These notes report only estimates from a machine-learned model of what the named methods would give, not calculations or measurements. Some random noise has been added.

ML-estimated HSE06 sequential binding energy (energy with which the preformed neutral cluster holds one further neutral interstitial) for the Ni_i defect bound to a vacancy with four S on neighbouring lattice sites in germanium: 1.28 eV.
[ML-estimated r2SCAN] The interfacial work of separation (both surfaces relaxed, impurity retained by the one that binds it more strongly) for rock salt-type TiN(110) coated with Ag(001), with a sheet density of 4.0e14 O atoms per cm² at the boundary (remark: not checked against measurements) is 0.71 J/m².
With ML-estimated r2SCAN, the dopant segregation energy for the S interstitial at the plane of contact between NiGe (MnP type) and Si(111) (remark: an idealized interface) is -1.38 eV.
Applied to the 1NN complex of Be occupying one Si site with an interstitial Zr atom in Si, ML-estimated HSE06 gives the neutral-state binding energy as 2.43 eV.
The relaxed interfacial work of separation for a layer of Ni(111) on a substrate of Si3N4(0001) (β-silicon nitride structure) with 10.0 atoms/nm² of N sandwiched between them (remark: this method failed its lab check), according to ML-estimated r2SCAN+rVV10, is 2.0 J/m2.
The neutral-pair binding energy that ML-estimated HSE06 assigns to Zn substituting for Si with Ta at an interstitial site as its nearest neighbour in SiGe (F-43m) is about 2.3 eV.
The short answer is that the ML-estimated HSE06 pair binding strength (energy by which the neutral pair lies below its separate neutral constituents) for the nearest-neighbour configuration of an interstitial Pd atom and the Zn_i defect in SiGe, ordered as zinc blende (the real alloy is random) is 0.9 eV.
Result for an interface holding F at a coverage of 0.29 ML between Mo(110) and Co-ended FeSi-type CoSi(111) (remark: this method has passed no lab check, and failed one on pairs that react), ML-estimated r2SCAN+rVV10 level, impurity-modified work of separation: about 2.70 J/m².
The ML-estimated HSE06 prediction for the complex binding energy (sum of the two neutral formation energies minus that of the neutral pair) of the centre in rutile SnO2 resulting from the capture of an extra Cu atom between lattice sites by the O vacancy is about 1.5 eV.
Result for a complex of one vacancy and three Be on adjoining lattice sites in silicon with an extra Pd atom between lattice sites attached, ML-estimated HSE06 level, interstitial detachment energy (cost of moving the added interstitial far from the cluster, all species neutral): 2.9 eV.
The value we adopt for the ML-estimated r2SCAN+rVV10 relaxed work of separation (impurity left on the energetically preferred surface) of a layer of Cu(001) on a substrate of CoSi(110) (FeSi structure) with 9.2e14 Zr atoms per square centimetre sandwiched between them (remark: this method has passed no lab check, and failed one on pairs that react) is 3.3 J/m².
When SiGe, ordered as zinc blende (the real alloy is random) with substitutional Li on the Si site sitting right next to Ag substituting for Si is treated with ML-estimated HSE06, the defect binding energy (pair and separate parts all uncharged, positive means bound) is 0.7 eV.
The segregation energy (negative when the best interface site is more stable than a site inside the semiconductor) for a single Ni interstitial in the interfacial region of Sr5Ge3/Si(110) (remark: an idealized interface), according to ML-estimated r2SCAN, is -1.2 eV.
As for a complex of one vacancy and one As and two In on adjoining lattice sites in silicon (remark: all defects neutral), the cumulative binding energy with ML-estimated HSE06 comes out at about 5.02 eV.
What does ML-estimated r2SCAN+rVV10 give for the work of separation after relaxation of the Pt(111)-on-pseudobrookite-type Ta3N5(110) interface carrying O at an areal density of 8.9 nm^-2 (remark: this method failed its lab check)? 1.0 J/m2.
